Task: estimate the ML-r2SCAN+rVV10 result for BiOBr monolayer/Bi (01-12).
Answer: unrelaxed work of separation W_sep 0.3 J/m²

Q: What does ML-r2SCAN+rVV10 give for GaTe monolayer/Ag (100)?
A: The unrelaxed work of separation W_sep is 0.6 J/m².

Task: estimate the ML-r2SCAN+rVV10 result for monolayer MoS2 on W(111).
Answer: unrelaxed work of separation W_sep 2.2 J/m²

Task: estimate the ML-r2SCAN+rVV10 result for TiS3 monolayer/RhTe2.
Answer: unrelaxed work of separation W_sep 0.3 J/m²

Task: estimate the ML-r2SCAN+rVV10 result for WSe2 monolayer/Ti (10-10).
Answer: unrelaxed work of separation W_sep 1.9 J/m²

Task: estimate the ML-r2SCAN+rVV10 result for PtSe2 monolayer/Cd (10-10).
Answer: unrelaxed work of separation W_sep 0.5 J/m²

Q: What does ML-r2SCAN+rVV10 give for GeSe monolayer/Ru (10-11)?
A: The unrelaxed work of separation W_sep is 3.7 J/m².

Q: What does ML-r2SCAN+rVV10 give for monolayer WSSe (Se side down) on HfTe2?
A: The unrelaxed work of separation W_sep is 0.3 J/m².

Q: What does ML-r2SCAN+rVV10 give for PbI2 monolayer/Zr (0001)?
A: The unrelaxed work of separation W_sep is 2.9 J/m².

Q: What does ML-r2SCAN+rVV10 give for GaS monolayer/Ti (0001)?
A: The unrelaxed work of separation W_sep is 6.0 J/m².

Task: estimate the ML-r2SCAN+rVV10 result for PtS2 monolayer/NiSi2 (111).
Answer: unrelaxed work of separation W_sep 0.7 J/m²

Q: What does ML-r2SCAN+rVV10 give for monolayer phosphorene on RhTe2?
A: The unrelaxed work of separation W_sep is 0.3 J/m².

Task: estimate the ML-r2SCAN+rVV10 result for Bi2Se3 monolayer/Ti (10-10).
Answer: unrelaxed work of separation W_sep 6.0 J/m²

Q: What does ML-r2SCAN+rVV10 give for GaSe monolayer/Ag (111)?
A: The unrelaxed work of separation W_sep is 0.5 J/m².

Q: What does ML-r2SCAN+rVV10 give for GeS monolayer/Ru (0001)?
A: The unrelaxed work of separation W_sep is 2.5 J/m².

Q: What does ML-r2SCAN+rVV10 give for WSSe monolayer (Se side down)/TiN (100)?
A: The unrelaxed work of separation W_sep is 0.6 J/m².

Q: What does ML-r2SCAN+rVV10 give for monolayer GaS on VSe2?
A: The unrelaxed work of separation W_sep is 0.3 J/m².

Q: What does ML-r2SCAN+rVV10 give for ZrS2 monolayer/ZrSiS?
A: The unrelaxed work of separation W_sep is 0.3 J/m².

Task: estimate the ML-r2SCAN+rVV10 result for Sb2Te3 monolayer/Td-MoTe2.
Answer: unrelaxed work of separation W_sep 0.3 J/m²

Task: estimate the ML-r2SCAN+rVV10 result for ZrS3 monolayer/Mg (10-10).
Answer: unrelaxed work of separation W_sep 2.5 J/m²

Q: What does ML-r2SCAN+rVV10 give for GeSe monolayer/Td-MoTe2?
A: The unrelaxed work of separation W_sep is 0.3 J/m².

Task: estimate the ML-r2SCAN+rVV10 result for arsenene monolayer/Mo (110).
Answer: unrelaxed work of separation W_sep 2.1 J/m²

Q: What does ML-r2SCAN+rVV10 give for monolayer WS2 on Ag(110)?
A: The unrelaxed work of separation W_sep is 0.7 J/m².

Task: estimate the ML-r2SCAN+rVV10 result for antimonene monolayer/Cu (100).
Answer: unrelaxed work of separation W_sep 1.2 J/m²

Task: estimate the ML-r2SCAN+rVV10 result for SnSe2 monolayer/Ag (111).
Answer: unrelaxed work of separation W_sep 1.0 J/m²

Task: estimate the ML-r2SCAN+rVV10 result for WSSe monolayer (S side down)/NiAl (110).
Answer: unrelaxed work of separation W_sep 0.7 J/m²

Task: estimate the ML-r2SCAN+rVV10 result for ZrS3 monolayer/ZrSiSe.
Answer: unrelaxed work of separation W_sep 0.3 J/m²

Q: What does ML-r2SCAN+rVV10 give for GeSe monolayer/Sb (0001)?
A: The unrelaxed work of separation W_sep is 0.4 J/m².

Q: What does ML-r2SCAN+rVV10 give for α-In2Se3 monolayer (octahedral In down)/NbC (100)?
A: The unrelaxed work of separation W_sep is 0.9 J/m².

Q: What does ML-r2SCAN+rVV10 give for monolayer ZrS3 on Fe(110)?
A: The unrelaxed work of separation W_sep is 3.6 J/m².

Q: What does ML-r2SCAN+rVV10 give for monolayer arsenene on TiC(100)?
A: The unrelaxed work of separation W_sep is 0.6 J/m².

Task: estimate the ML-r2SCAN+rVV10 result for monolayer Bi2Te3 on Mo(111).
Answer: unrelaxed work of separation W_sep 2.9 J/m²